{"compound": "amorphous Cr53Sn47 oxide", "method": "ML-r²SCAN with HSE06's shift", "remark": "a learned potential made the glass; this method failed a lab check", "predicted optical band gap (Tauc) [eV]": 3.46}
{"compound": "melt-quenched amorphous Hf0.76Ti0.17Ta0.07O2.04", "method": "ML-r²SCAN with HSE06's shift", "remark": "a learned potential made the glass; this method failed a lab check", "predicted optical band gap (Tauc) [eV]": 4.36}
{"compound": "melt-quenched amorphous Ti0.02Ge0.53As0.26Sb0.19", "method": "ML-r²SCAN with HSE06's shift", "remark": "a learned potential made the glass; this method failed a lab check", "predicted optical band gap (Tauc) [eV]": 0.37}
{"compound": "melt-quenched amorphous Hf0.44Zr0.29Ti0.18Al0.09O1.955", "method": "ML-r²SCAN with HSE06's shift", "remark": "a learned potential made the glass; this method failed a lab check", "predicted optical band gap (Tauc) [eV]": 4.39}
{"compound": "melt-quenched amorphous silicon boron calcium oxynitride (B/(Si+B+Ca) = 0.31, Ca/(Si+B+Ca) = 0.06, N/(N+O) = 0.2)", "method": "ML-r²SCAN with HSE06's shift", "remark": "a learned potential made the glass; this method failed a lab check", "predicted optical band gap (Tauc) [eV]": 5.77}
{"compound": "melt-quenched amorphous Zn0.38Ge0.32W0.26Ga0.04O1.86", "method": "ML-r²SCAN with HSE06's shift", "remark": "a learned potential made the glass; this method failed a lab check", "predicted optical band gap (Tauc) [eV]": 4.26}
{"compound": "melt-quenched amorphous Ga0.2Te0.1Se0.56S0.14", "method": "ML-r²SCAN with HSE06's shift", "remark": "a learned potential made the glass; this method failed a lab check", "predicted optical band gap (Tauc) [eV]": 1.13}
{"compound": "melt-quenched amorphous Al0.53Ba0.25Ca0.22O1.265", "method": "ML-r²SCAN with HSE06's shift", "remark": "a learned potential made the glass; this method failed a lab check", "predicted optical band gap (Tauc) [eV]": 5.17}
{"compound": "amorphous In27Si26S47", "method": "ML-r²SCAN with HSE06's shift", "remark": "a learned potential made the glass; this method failed a lab check", "predicted optical band gap (Tauc) [eV]": 1.28}
{"compound": "melt-quenched amorphous Se0.62S0.38", "method": "ML-r²SCAN with HSE06's shift", "remark": "a learned potential made the glass; this method failed a lab check", "predicted optical band gap (Tauc) [eV]": 1.76}
{"compound": "melt-quenched amorphous Al0.81Na0.19O1.31", "method": "ML-r²SCAN with HSE06's shift", "remark": "a learned potential made the glass; this method failed a lab check", "predicted optical band gap (Tauc) [eV]": 5.27}
{"compound": "amorphous Ge71Ir29 oxide", "method": "ML-r²SCAN with HSE06's shift", "remark": "a learned potential made the glass; this method failed a lab check", "predicted optical band gap (Tauc) [eV]": 4.13}
{"compound": "melt-quenched amorphous hafnium aluminum lanthanum oxynitride (Al/(Hf+Al+La) = 0.18, La/(Hf+Al+La) = 0.16, N/(N+O) = 0.1)", "method": "ML-r²SCAN with HSE06's shift", "remark": "a learned potential made the glass; this method failed a lab check", "predicted optical band gap (Tauc) [eV]": 4.45}
{"compound": "melt-quenched amorphous Ba0.59Zr0.31La0.1O1.36", "method": "ML-r²SCAN with HSE06's shift", "remark": "a learned potential made the glass; this method failed a lab check", "predicted optical band gap (Tauc) [eV]": 4.70}
{"compound": "melt-quenched amorphous Te0.81W0.19O2.19", "method": "ML-r²SCAN with HSE06's shift", "remark": "a learned potential made the glass; this method failed a lab check", "predicted optical band gap (Tauc) [eV]": 3.51}
{"compound": "amorphous Mo52B48 oxynitride with 34% N", "method": "ML-r²SCAN with HSE06's shift", "remark": "a learned potential made the glass; this method failed a lab check", "predicted optical band gap (Tauc) [eV]": 3.24}